Machine-learning estimates, not calculations

{"compound": "VIr₃(110)/Tm₂O₂S(0001) interface", "method": "ML-estimated r2SCAN+rVV10", "remark": "this method failed a lab check: work of separation", "work of separation [J/m²]": 2.21}